These notes report only estimates from a machine-learned model of what the named methods would give, not calculations or measurements. Some random noise has been added.

We consider H on N's site next to interstitial Cl in wurtzite AlN (P63mc), for which the ML-predicted HSE binding energy (positive if they attract) (between neutral defects) is 4.8 eV.
For C on S's site next to interstitial O in 2H-MoS2 (P63/mmc), we find the ML-predicted HSE E_bind (energy cost of separating the pair) for neutral defects to be about 2.3 eV.
Within ML-predicted HSE, the binding energy (positive if they attract) (between neutral defects) for C on O's site next to interstitial Nb in ceria (CeO2) (Fm-3m) comes to 2.9 eV.
The pair dissociation energy (energy needed to split the neutral pair into isolated neutral defects) obtained with ML-predicted HSE for Y substituting for W and a single vanadium adatom in adjacent positions in the WS₂ monolayer lattice is 2.6 eV.
The ML-predicted HSE number for the pairing energy for neutral pair from neutral constituents (isolated defects minus complex) of As on Ga's site next to interstitial W in zinc-blende GaSb (F-43m) is 0.7 eV.
As for the complex formed by a missing oxygen atom and substitutional zirconium on the tin site in rutile tin dioxide, the pair binding energy (> 0 is attractive) for neutral defects with ML-predicted HSE comes out at about -0.10 eV.
ML-predicted HSE predicts the binding energy Eb (neutral pair from neutral constituents, > 0 is attractive) for molybdenum at an interstitial site paired with gold at an interstitial site (Mo_i–Au_i) in bixbyite In2O3 to be about 1.0 eV.
This section concerns a pair made of a Be dopant on a La site and Ag at an interstitial site (Be_La–Agᵢ) in hexagonal La₂O₃, whose Eb (positive means attraction) for neutral pair from neutral constituents in ML-predicted HSE is 5.2 eV.
The binding energy (neutral pair from neutral constituents, energy released on pairing) obtained with ML-predicted HSE for the (Ru$_{\mathrm{Ga}}$ + Sc$_{\mathrm{i}}$) complex in gallium antimonide is about 1.2 eV.
The table lists the ML-predicted HSE binding energy of the complex (positive means attraction) for neutral pair from neutral constituents for a nearest-neighbor Te_C–N_i pair in 3C-silicon carbide (F-43m) as about 1.35 eV.
The short answer is that the ML-predicted HSE pair binding energy for neutral pair from neutral constituents (energy released on pairing) for a Ni interstitial defect next to a H interstitial defect in cubic boron nitride (F-43m) is 2.81 eV.
For a Vac(Ga)-Coᵢ pair in CuAu-I ordered In₀.₅Ga₀.₅As (an ordered alloy), the binding energy (positive if they attract) (between neutral defects) expected from ML-predicted HSE is about 3.2 eV.
The binding energy E_b (neutral defects, energy released on pairing) obtained with ML-predicted HSE for interstitial Cl adjacent to a Ni atom occupying a Ca lattice site in fluorite calcium fluoride is 7.0 eV.
